A fitted model's guesses

Al9 Ti2 Zr1 in #166; ML-r²SCAN; mean linear thermal expansion at 300 K: 11.4 ppm/K
K2 Mo2 O7 in #2, neutral Va_{O}, under oxygen-rich conditions; ML-r²SCAN; defect formation energy: 4.15 eV
non-crystalline Te0.58Bi0.25Si0.17O1.88; ML-r²SCAN with HSE06's shift (remark: a learned potential made the glass; this method failed a lab check); estimated Tauc gap: 3.71 eV
B4 Cr2 Mn1 Mo1 in #25; ML-r²SCAN; estimated band gap: 0.00 eV